{"compound": "AsNaRhSe3", "space_group": "P212121", "system": "Na on Rh's site", "method": "ML-DFT-HSE06", "remark": "further charges may be stable", "transition level above valence band (0/-1) [eV]": 0.46}
{"compound": "AgAlP2S6", "space_group": "P1", "method": "ML-DFT-HSE06", "estimated band gap [eV]": 3.28}
{"compound": "amorphous Co60Cr23Zr17", "method": "ML-DFT-r2SCAN", "remark": "a learned potential made the glass", "formation energy [eV/atom]": 0.13}
{"compound": "monoclinic C15H10NaNO5", "space_group": "P21", "method": "ML-r2SCAN+rVV10", "hole mass [m_e]": 9.7}